| Formula | Space group | Theory | Shear modulus [GPa] |
|---|---|---|---|
| Cs2SrHgF6 | Fm-3m | ML-r²SCAN+rVV10 | 18.2 |
| BiTa15Pd20 | Cm | ML-r2SCAN meta-GGA | 64 |
| NbCo5PdS10 | C2/m | ML-r²SCAN+rVV10 | 50 |
| KCsAl2Te2S2 | C2/c | ML-r²SCAN+rVV10 | 7.9 |